Machine-learning estimates for known or invented materials.

With ML-r²SCAN and r²SCAN+rVV10, we obtain for C12H16O5 (space group P-1) a clamped-ion dielectric permittivity ε(∞) of 2.65.
Calculations on TcTeSe (space group F-43m) with ML-HSE06, on the structure from r²SCAN+rVV10 yield a HSE06 electronic dielectric constant of 16.7.
With ML-r²SCAN+U and HSE06, we obtain for trigonal FePtSbO6 (space group P-31c) a clamped-ion dielectric permittivity ε(∞) of 5.83.
Calculations on orthorhombic Li3LaAs2 (space group Pbcn) with ML-hybrid DFT (HSE06) yield a clamped-ion dielectric permittivity ε(∞) of 9.8.
Calculations on monoclinic Ga(OH)3 (space group P2) with ML-hybrid DFT (HSE06) yield a clamped-ion dielectric permittivity ε(∞) of 2.81.
With ML-r²SCANh, we obtain for monoclinic CaZn2Te3 (space group Cc) a clamped-ion dielectric permittivity ε(∞) of 5.95.
Calculations on monoclinic RbH2PO3S (space group Cm) with ML-hybrid DFT (HSE06) yield a clamped-ion dielectric permittivity ε(∞) of 2.57.
With ML-r²SCAN and r²SCAN+rVV10, we obtain for tetragonal TaOBr3 (space group P-421m) a clamped-ion dielectric permittivity ε(∞) of 4.33.
With ML-DFT (r2SCAN), we obtain for monoclinic Ra4Co3O10 (space group P21/c) a clamped-ion dielectric permittivity ε(∞) of 6.17.
With ML-hybrid DFT (HSE06), we obtain for tetragonal Cs2Na(NH2)3 (space group P42/m) a clamped-ion dielectric permittivity ε(∞) of 2.72.
With ML-hybrid DFT (HSE06), we obtain for BaBPO5 (space group P3121) a clamped-ion dielectric permittivity ε(∞) of 2.68.
Calculations on ZrPoO4 (space group R-3c) with ML-r²SCANh yield a clamped-ion dielectric permittivity ε(∞) of 5.79.